| Compound | Space group | Functional | Result |
|---|---|---|---|
| Ni2Ga5 | P4/mbm | ML-DFT-r2SCAN | elastic constant (C66) 62 GPa |
| Fe₁₄ZnAl | P6/mmm, No. 191 | ML-DFT-r2SCAN | lowest plasma frequency 4.5 eV |